## amorphous Hf30Sb5Te52Se13
ML-r²SCAN with HSE06's shift results
remark: a learned potential made the glass; this method failed a lab check
predicted optical band gap E_g from the Tauc plot: 1.4 eV